Predictions of a model fitted to DFT for materials that may not exist (not calculations).

Calculations on Ca2 O4 Ti1 in No. 139 with ML-DFT-r2SCAN yield a mean linear thermal expansion at 300 K of 12.1 ppm/K.
Calculations on Ag6 Ga1 Ta1(201) surface in No. 200 with ML-DFT-r2SCAN yield a work function of 4.43 eV.
With ML-DFT-r2SCAN, we obtain for Ca1 O3 Pd1 in No. 12 an electron effective mass of 1.83 m_e.
With ML-r2SCAN+D4, we obtain for VTe2I2 in C2/m (temperature: 300) a mean lattice thermal conductivity with one isotope of each element at 300 K by the Boltzmann equation in r2SCAN of 1.85 W/(m K).
With ML-r2SCAN with HSE06's shift, we obtain for a-Si0.61La0.26Ta0.13O1.766N0.113 (remark: a learned potential made the glass; this method failed a lab check) an estimated Tauc gap of 5.18 eV.
With ML-DFT-r2SCAN, we obtain for Hf1 Sc14 Ti1(013) surface in No. 38 a work function of 3.40 eV.
With ML-HSE06 + spin-orbit coupling, we obtain for In0.9375Al0.0625As0.375P0.625/Cd0.375Mg0.625S0.25Se0.375Te0.375 on In0.375Al0.625P(001) (remark: this method failed a lab check) a hole barrier from the first layer into the second of 0.40 eV.
With ML-DFT-r2SCAN, we obtain for YMg6Cu6 in Immm a bulk modulus of 73 GPa.
Calculations on Ca-ended CaZrO3(010) covered by Li(110) with ML-r2SCAN+rVV10 (remark: this method failed a lab check) yield a work of separation of 0.99 J/m².
Calculations on Cd1 Cl3 F1 Rb2 in No. 71 with ML-r2SCAN+rVV10 yield a bulk modulus of 28.4 GPa.
Calculations on amorphous Ti62Al38 oxide with ML-r2SCAN+rVV10 (remark: a learned potential made the glass) yield a Young's modulus of 139 GPa.
Calculations on Ca0.5Ba0.5HfO3/YLu0.5Sc0.5O3 on Ba0.5Pb0.5Zr0.5Ge0.5O3(001) with an ML model of a dielectric-dependent hybrid + spin-orbit coupling (remark: this method failed a lab check) yield an electron barrier from the first layer into the second of 1.35 eV.
With ML-r2SCAN+rVV10 with HSE06 band edges, we obtain for Ce(001) on NaCl(001) (rock salt structure) an electron barrier of 1.38 eV.
Calculations on a neutral O vacancy in Ba2Ti6Al2N4O19 in C2/m (O-rich) with ML-DFT-r2SCAN yield a formation energy of 2.58 eV.
Calculations on a V_O[0] center in C15H12O2 in No. 4 (O-rich) with ML-r2SCAN+rVV10 yield a formation energy of 3.06 eV.
Calculations on Ba0.5Pb0.5HfO3/LaGaO3 on PrScO3(001) with an ML model of a dielectric-dependent hybrid + spin-orbit coupling (remark: this method failed a lab check) yield a hole barrier from the first layer into the second of 0.50 eV.
Calculations on amorphous SiO2/HfO2 with an oxide layer of Al with ML-DFT-r2SCAN (remark: a learned potential made the glass; this method failed a lab check; the HfO2 is largely crystalline) yield a threshold shift of 0.200 V.
Calculations on Cu1 Ge1 Nb1 in No. 62 with ML-DFT-r2SCAN yield an estimated band gap of 0.00 eV.
With ML-DFT-r2SCAN, we obtain for a neutral Hg vacancy in Er4PdHg in F-43m (Hg-rich) a formation energy of 2.49 eV.
Calculations on the ZrB/AlGaN2(10-10) interface with ML-DFT-r2SCAN yield an interface energy of 0.53 J/m².
With ML-DFT-HSE06, we obtain for Be1 C3 Si2 in No. 194 an electronic permittivity of 6.80.
Calculations on a-Ge7Si17Se76 with ML-r2SCAN+rVV10 (remark: a learned potential made the glass) yield a Young's modulus of 12.0 GPa.
With ML-DFT-r2SCAN, we obtain for Cd1 Ce1 O8 P2(411) surface in No. 217 (from the bulk band edges) an ionization potential of 7.83 eV.
Calculations on HfNb2C3 in P-3m1 with ML-r2SCAN+rVV10 yield a bulk modulus of 296 GPa.
With ML-DFT-r2SCAN, we obtain for Co2 In13 Ir3 La1(10-10) surface in No. 156 a work function of 4.02 eV.
With ML-r2SCAN+rVV10, we obtain for a-(GeO2)0.588(HfO2)0.289(TiO2)0.093(Bi2O3)0.031 (remark: a learned potential made the glass) a Young's modulus of 75 GPa.
Calculations on Fm-3m CdF2(111) on Pnma Ir3Si4(100) with ML-r2SCAN+rVV10 (remark: this method failed a lab check) yield a work of separation of 1.58 J/m².
With ML-DFT-r2SCAN, we obtain for ZrNi2Si2 on BeTe(001) an interface energy of 1.18 J/m².
With an ML model of a dielectric-dependent hybrid + spin-orbit coupling, we obtain for β-Al0.5In0.25Ga1.25O3/β-AlGaO3 on β-Al1.5In0.5O3(001) (remark: this method failed a lab check) a hole barrier from the first layer into the second of 0.17 eV.
Calculations on cubic perovskite CsZnF3(100) surface (from the bulk band edges) with ML-DFT-r2SCAN yield an ionization potential of 6.29 eV.
Calculations on Mo1 O6 Sr2 Ta1 in No. 225 with ML-r2SCAN+U yield a formation energy of -3.07 eV/atom.
With an ML model of a calculation of effective masses (r2SCAN on HSE06's structure, without spin-orbit coupling), we obtain for Ba1 Ca1 Cd1 Cl10 Mg2 in No. 2 a mean hole mass of 6.5 mₑ.